Values estimated by a neural network (not first-principles results).

When the junction between GaAs1−xPx (x = 0.125) and Zn0.8125Cd0.0625Mg0.125Se, coherently strained to (001)-oriented Al0.9375Ga0.0625As is calculated with ML-HSE06 + spin-orbit coupling (remark: this method failed a lab check), the VBO (GaAs0.875P0.125 relative to Zn0.8125Cd0.0625Mg0.125Se) is 0.96 eV.
We ran ML-r2SCAN on the (112) surface of Sr2Pd9Hg in P4/mmm and found that its specific surface energy is 1.08 J/m^2.